{"formula": "MgCr2V2S8", "sg": "Imm2", "xc": "ML-r2SCAN", "remark": "without LO-TO splitting", "highest zone-center phonon [cm-1]": 417}
{"formula": "RaIrO3", "sg": "Cm", "xc": "ML-PBEsol+U", "remark": "without LO-TO splitting", "highest zone-center phonon [cm-1]": 643}
{"formula": "ScTaPd2Sn2", "sg": "Pmn2_1", "xc": "ML-r2SCAN", "remark": "without LO-TO splitting", "highest zone-center phonon [cm-1]": 242}
{"formula": "Li3FeV4O12", "sg": "C2", "xc": "ML-r2SCAN+U", "remark": "without LO-TO splitting", "highest zone-center phonon [cm-1]": 920}